A fitted model's guesses (not simulated directly):

formula	symmetry	functional	predicted band-gap energy [eV]
triclinic Cl2 Gd10 H26 Mg1 N6 O8	P-1	ML-HSE06	3.41
triclinic C17H19ClO	P-1	ML-HSE06	4.22
Pd5Zn2	C2/c	ML-HSE06	0.00
PaOBr3	C2/m	ML-DD-r2SCANH with spin-orbit coupling	4.10
Sr3Al2As4	C2/c	an ML model of an optimally tuned hybrid with spin-orbit coupling	2.01
rhombohedral Pb1 S10 Sn4	R-3m	ML-HSE06	1.43
triclinic Ga26 N35 Si8 Y1	P-1	ML-HSE06	1.67
tetragonal As1 N2 Nb1 O2	I41md	ML-HSE06	1.78
cubic Np2 S5	Pm-3m	ML-HSE06	0.00
trigonal Ga1 La1 O6 Te1	P312	ML-HSE06	5.26
defect chalcopyrite MgGa2Se4	-	ML-DD-r2SCANH with spin-orbit coupling	3.43
Ca2Sn	Pnma	ML-HSE06	0.41
Th6In2O	Fm-3m	ML-HSE06	0.00
monoclinic Bi1 S6 Sb3	Cm	ML-GW (G₀W₀@r2SCAN)	1.45
BaNaSrLiAs2	P-62m	ML-HSE06	1.49
triclinic Hg8 Mg7 Se8 Te8 Zn1	P1	ML-HSEsol	1.21
monoclinic F6 Pd1 Si1	C2	ML-HSE06	4.01
monoclinic Ca3 Cr4 Fe3 O28 W3	Pc	ML-HSE06	2.38
Rb2SrGeCl6	Fm-3m	ML-HSE06	4.56
C3H4N6O	P21/c	ML-HSE06	4.15
triclinic As4 Mn2 Mo1	P1	ML-HSE06	0.00
monoclinic Cd3 F1 I2 Sb1	Pm	ML-HSE06	1.16
FrAtCl2	R-3m	ML-DD-r2SCANH with spin-orbit coupling	4.13
tetragonal As2 Sr4 Te1	I41/amd	ML-HSE06	1.66